Al2Zr8Ge2N5 (Cmcm, orthorhombic) by ML-r²SCAN => resistivity times mean free path along worst axis 44.0 ×10⁻¹⁶ Ω m²
AuNiHf2 (P4/mmm, tetragonal) by ML-r²SCAN => resistivity times mean free path along worst axis 13.1 ×10⁻¹⁶ Ω m²
ScTe (P-6m2) by ML-r²SCAN => resistivity times mean free path along worst axis 55 ×10⁻¹⁶ Ω m²
Ni9PSb2 (P4/mmm, tetragonal) by ML-r²SCAN => resistivity times mean free path along worst axis 17.5 ×10⁻¹⁶ Ω m²
PtRh3Zr4 (Pm, monoclinic) by ML-r²SCAN => resistivity times mean free path along worst axis 20.5 ×10⁻¹⁶ Ω m²
Zr5Zn3In3Si2Ru (P2/m, monoclinic) by ML-r²SCAN => resistivity times mean free path along worst axis 45.3 ×10⁻¹⁶ Ω m²
Sc5MnGe6 (Cmmm, orthorhombic) by ML-r²SCAN => resistivity times mean free path along worst axis 38.8 ×10⁻¹⁶ Ω m²
HgSn3Y8Te4 (R-3m, rhombohedral) by ML-r2SCAN+rVV10 => resistivity times mean free path along worst axis 67 ×10⁻¹⁶ Ω m²
Au3Cu2Ba8 (Cmmm, orthorhombic) by ML-r²SCAN => resistivity times mean free path along worst axis 33.8 ×10⁻¹⁶ Ω m²
Rh2Ni2TiLaSi2 (P-4m2, tetragonal) by ML-r²SCAN => resistivity times mean free path along worst axis 34.9 ×10⁻¹⁶ Ω m²
Ag2RuIn8 (C2/m, monoclinic) by ML-r²SCAN => resistivity times mean free path along worst axis 22.3 ×10⁻¹⁶ Ω m²
Ni4Ag2Au3 (C2/m) by ML-r²SCAN => resistivity times mean free path along worst axis 14.8 ×10⁻¹⁶ Ω m²
Zr4Sc4P2RhN (P4/mmm, tetragonal) by ML-r²SCAN => resistivity times mean free path along worst axis 27.2 ×10⁻¹⁶ Ω m²
Rh2ScYb (P4/mmm, tetragonal) by ML-r²SCAN => resistivity times mean free path along worst axis 14.9 ×10⁻¹⁶ Ω m²
Rh12OsSb3 (P4/mmm, tetragonal) by ML-r²SCAN => resistivity times mean free path along worst axis 38.4 ×10⁻¹⁶ Ω m²
Ga4ZnPd3Ho2 (P-4m2, tetragonal) by ML-r²SCAN => resistivity times mean free path along worst axis 25.9 ×10⁻¹⁶ Ω m²
Cu2RhLa2 (R-3m, rhombohedral) by ML-r²SCAN => resistivity times mean free path along worst axis 20.6 ×10⁻¹⁶ Ω m²
CeAg3Ge3Ru (Cmmm, orthorhombic) by ML-r²SCAN => resistivity times mean free path along worst axis 29.7 ×10⁻¹⁶ Ω m²
AlZnZr (Imma, orthorhombic) by ML-r²SCAN => resistivity times mean free path along worst axis 24.3 ×10⁻¹⁶ Ω m²
Bi2Zn2Ba3Sb2 (C2/m, monoclinic) by ML-r2SCAN+rVV10 => resistivity times mean free path along worst axis 464 ×10⁻¹⁶ Ω m²
In2Pt4Y3 (C2/m, monoclinic) by ML-r²SCAN => resistivity times mean free path along worst axis 27.6 ×10⁻¹⁶ Ω m²
Mg5CuZn4 (P4/mmm) by ML-r²SCAN => resistivity times mean free path along worst axis 10.7 ×10⁻¹⁶ Ω m²
AgCuScLa (P4mm, tetragonal) by ML-r²SCAN => resistivity times mean free path along worst axis 19.5 ×10⁻¹⁶ Ω m²
GaSi10Mo6F (Cm) by ML-r²SCAN => resistivity times mean free path along worst axis 88 ×10⁻¹⁶ Ω m²